Learned estimates of DFT results for real and hypothetical materials (not calculations).

Calculations on InTm3O6 (No. 36) with ML-r2SCAN and HSE06 yield a second-order elastic constant C13 of 95 GPa.
With ML-r2SCAN+SOC, we obtain for C11H11IN2O2 (No. 2) a spin-splitting coefficient α_VB of 0.0000 eV Å.
With ML-r2SCAN, we obtain for Ag6LaCa5 (No. 65) a mean imaginary part of the interband dielectric function from 800 to 2500 nm of 20.4.
With ML-r2SCAN, we obtain for Sc5RbO8 (No. 8) a second-order elastic constant C33 of 225 GPa.
With ML-r2SCAN, we obtain for Er3Ga5O12 (Pmna) an energy spacing of the two uppermost valence bands of 0.000 eV.
With ML-r2SCAN, we obtain for Mg3BO (No. 166) a mean atomic volume of 13.0 A^3/atom.
Calculations on tetragonal iridium oxide (101)/rhombohedral antimony telluride (0001) with ML-r2SCAN+rVV10 with HSE06 band edges (remark: this method failed a lab check) yield a Schottky barrier to the valence band of 0.27 eV.
Calculations on Ca2MgHf3O9 (No. 159) (at 300 kelvin) with ML-r2SCAN yield a median mean free path of heat carriers of 41 nm.
Calculations on Cd5Dy (No. 65) with ML-r2SCAN yield a transverse speed of sound of 1.66 km/s.
Calculations on La2Si2O7 (No. 227) with ML-r2SCAN shifted to the HSE06 gap yield a photon energy at which the direct absorption coefficient reaches 10 μm⁻¹ of 6.21 eV.
With ML-r2SCAN+rVV10 with HSE06 band edges, we obtain for the rhombohedral copper indium oxide (11-20)/cubic zinc telluride (110) heterojunction a conduction band offset of CuInO2 with respect to ZnTe of -0.99 eV.
With ML-r2SCAN, we obtain for Mo3NiCa2O12 (No. 5) an average phonon frequency of 374 cm^-1.
With ML-r2SCAN, we obtain for PtSrGe2 (No. 63) a second-order elastic constant C12 of 55 GPa.
Calculations on Ir2NiRe3 (No. 187) with ML-r2SCAN yield an absolute value of the spin polarization at E_F of 2.8 %.
With ML-r2SCAN, we obtain for Ta5Fe2GePd (No. 25) a universal anisotropy factor A_U of 0.38.
Calculations on Rh3Mo6TiTa8 (No. 221) with ML-r2SCAN yield an absolute value of the spin polarization at E_F of 2.8 %.